Estimated by a model fitted to DFT

When a film of LaNi2(100) (Fd-3m) on Y2BiO2(101) (I4/mmm) is calculated with estimated r2SCAN+rVV10, the work of separation is 2.05 J m⁻².
We ran estimated r2SCAN+rVV10 on a film of Ru5Si3(110) (Pbam) on magnesium stannide (110) (Fm-3m) (remark: this method failed a lab check: work of separation) and found that its work of separation is 2.66 J m⁻².
We ran estimated r2SCAN+rVV10 on a film of tetrairon nitride (111) (Pm-3m) on disilicon dinitride oxide (100) (Cmc21) (remark: this method failed a lab check: work of separation) and found that its work of separation is 3.09 J m⁻².
We ran estimated r2SCAN+rVV10 on a film of ZrRu(110) (Pm-3m) on zirconium trialuminide (101) (I4/mmm) and found that its work of separation is 3.43 J m⁻².
We ran estimated r2SCAN+rVV10 on a film of vanadium aluminum carbide (0001) (P63/mmc) on neodymium(0001) (P63/mmc) and found that its work of separation is 3.24 J m⁻².
When a film of PrMg(111) (Pm-3m) on YGe(111) (Cmcm) is calculated with estimated r2SCAN+rVV10, the work of separation is 1.84 J m⁻².
We ran estimated r2SCAN+rVV10 on a film of titanium aluminide (110) (P4/mmm) on zinc tin arsenide (110) (I-42d) (remark: this method failed a lab check: work of separation) and found that its work of separation is 1.96 J m⁻².
When a film of beryllium(0001) (P63/mmc) on RbTmS2(10-14) (R-3m) is calculated with estimated r2SCAN+rVV10 (remark: this method failed a lab check: work of separation), the work of separation is 0.94 J m⁻².